Surrogate-model predictions for real and hypothetical materials

ML-r2SCAN shifted to the HSE06 gap run on LiAg2TaO4 (space group I-4) finished: refractive index perpendicular to the c axis at 589 nm = 2.0